Machine-learning estimates, not calculations

At the ML-HSE06 hybrid DFT level, a defect pair of a P substitutional on N and the K interstitial in β-Si3N4 shows a binding energy of the complex (positive if bound) for P_N[0] + K_i[-] ⇌ (P_N–K_i)[-] of 1.12 eV.
According to ML-predicted HSE06 hybrid DFT, a defect pair of the C interstitial and the Cu interstitial in CdTe has a binding energy of the complex (positive if bound) for C_i[0] + Cu_i[+] ⇌ (C_i–Cu_i)[+] of 0.4 eV.
According to ML-estimated HSE06 hybrid DFT, a defect pair of a Si substitutional on Al and an Y substitutional on Al in rhombohedral LaAlO3 has a binding energy of the complex (positive if bound) for Si_Al[+] + Y_Al[+] ⇌ (Si_Al–Y_Al)[2+] of 0.07 eV.
At the ML-predicted HSE06 hybrid DFT level, a defect pair of a N substitutional on O and a W substitutional on Zr in ordered Hf0.5Zr0.5O2 (space group Pc) (long-range-ordered alloy) shows a binding energy of the complex (positive if bound) for N_O[-] + W_Zr[2+] ⇌ (N_O–W_Zr)[+] of 1.41 eV.
At the ML-HSE06 hybrid DFT level, a defect pair of a Mo substitutional on Ga and an O substitutional on As in GaAs shows a binding energy of the complex (positive if bound) for Mo_Ga[0] + O_As[+] ⇌ (Mo_Ga–O_As)[+] of 0.78 eV.
At the ML-predicted HSE06 hybrid DFT level, B on Zr's site next to interstitial Ni in monoclinic ZrO2 (space group P21/c) shows a binding energy of the complex (positive if bound) for B_Zr[0] + Ni_i[2+] ⇌ (B_Zr–Ni_i)[2+] of 2.06 eV.
According to ML-predicted HSE06 hybrid DFT, a defect pair of a Mg substitutional on Be and a Nb substitutional on Be in bromellite (BeO) has a binding energy of the complex (positive if bound) for Fermi level at the valence band maximum of -0.4 eV.
According to surrogate HSE06 hybrid DFT, Te on O's site next to a vacancy of O in MgO (space group Fm-3m) has a binding energy of the complex (positive if bound) for Te_O[+] + V_O[2+] ⇌ (Te_O–V_O)[3+] of 0.57 eV.
According to surrogate HSE06 hybrid DFT, a defect pair of a Bi substitutional on Ge and a Si vacancy in zinc-blende Si0.5Ge0.5 (long-range-ordered alloy) has a binding energy of the complex (positive if bound) for Bi_Ge[+] + V_Si[2-] ⇌ (Bi_Ge–V_Si)[-] of 1.65 eV.
According to ML-estimated HSE06 hybrid DFT, a defect pair of a substitutional Pd impurity and the Li interstitial in Si has a binding energy of the complex (positive if bound) for Pd_Si[-] + Li_i[+] ⇌ (Pd_Si–Li_i)[0] of 0.68 eV.
According to estimated HSE06 hybrid DFT, a defect pair of a B substitutional on Si and the K interstitial in hafnon (HfSiO4) has a binding energy of the complex (positive if bound) for B_Si[+] + K_i[+] ⇌ (B_Si–K_i)[2+] of 0.21 eV.
According to estimated HSE06 hybrid DFT, a defect pair of a Cd substitutional on B and a Hf substitutional on B in c-BN has a binding energy of the complex (positive if bound) for neutral pair from neutral constituents of 4.73 eV.
At the estimated HSE06 hybrid DFT level, Ti on In's site next to Ti on In's site in zinc-blende InP (space group F-43m) shows a binding energy of the complex (positive if bound) for Fermi level in the middle of the gap of -0.29 eV.
According to ML-estimated HSE06 hybrid DFT, a defect pair of an Ag substitutional on Ga and a Zn substitutional on Ga in β-Ga2O3 has a binding energy of the complex (positive if bound) for Ag_Ga[+] + Zn_Ga[+] ⇌ (Ag_Ga–Zn_Ga)[2+] of 0.16 eV.
According to ML-HSE06 hybrid DFT, a defect pair of an In vacancy and the Be interstitial in bixbyite In2O3 has a binding energy of the complex (positive if bound) for V_In[0] + Be_i[2+] ⇌ (V_In–Be_i)[2+] of 1.49 eV.
At the ML-estimated HSE06 hybrid DFT level, a defect pair of a substitutional P impurity and a substitutional Pt impurity in diamond (C) shows a binding energy of the complex (positive if bound) for Fermi level in the middle of the gap of 0.76 eV.
At the estimated HSE06 hybrid DFT level, a defect pair of a substitutional Fe impurity and the O interstitial in Ge shows a binding energy of the complex (positive if bound) for Fe_Ge[0] + O_i[0] ⇌ (Fe_Ge–O_i)[0] of 0.42 eV.
According to ML-estimated HSE06 hybrid DFT, a defect pair of the Cu interstitial and the Li interstitial in monoclinic HfO2 has a binding energy of the complex (positive if bound) for neutral pair from neutral constituents of 1.39 eV.
At the estimated HSE06 hybrid DFT level, Bi on Si's site next to Mg on Si's site in 4H-SiC (space group P63mc) shows a binding energy of the complex (positive if bound) for Bi_Si[+] + Mg_Si[2-] ⇌ (Bi_Si–Mg_Si)[-] of 1.01 eV.
At the ML-estimated HSE06 hybrid DFT level, a defect pair of a Si substitutional on Y and the Cl interstitial in cubic Y2O3 shows a binding energy of the complex (positive if bound) for Si_Y[+] + Cl_i[-] ⇌ (Si_Y–Cl_i)[0] of 1.11 eV.
At the ML-estimated HSE06 hybrid DFT level, Ge on Mo's site next to Nb on Mo's site in 2H-MoS2 (space group P63/mmc) shows a binding energy of the complex (positive if bound) for Ge_Mo[2-] + Nb_Mo[-] ⇌ (Ge_Mo–Nb_Mo)[3-] of -0.9 eV.
At the ML-predicted HSE06 hybrid DFT level, a defect pair of a Re substitutional on Ti and the H interstitial in anatase TiO2 (space group I41/amd) shows a binding energy of the complex (positive if bound) for Fermi level in the middle of the gap of -0.21 eV.
At the surrogate HSE06 hybrid DFT level, a defect pair of a Ge substitutional on Al and a Re substitutional on Al in α-Al2O3 shows a binding energy of the complex (positive if bound) for Ge_Al[+] + Re_Al[+] ⇌ (Ge_Al–Re_Al)[2+] of -0.34 eV.
At the ML-predicted HSE06 hybrid DFT level, a defect pair of an As substitutional on Al and a Zn substitutional on Al in AlN shows a binding energy of the complex (positive if bound) for As_Al[0] + Zn_Al[-] ⇌ (As_Al–Zn_Al)[-] of 0.18 eV.